Machine-learning estimates, not calculations

We ran ML-estimated r2SCAN+rVV10 on Pbcn V2C(111) on P4/mmm TiAlN2(001) [rock salt (100)] and found that its work of separation is 4.04 J/m².
When P21/m NbSe3(001) on Fdd2 TiP2S6(110) is calculated with ML-estimated r2SCAN+rVV10 (remark: this method failed a lab check: work of separation), the work of separation is 0.32 J/m².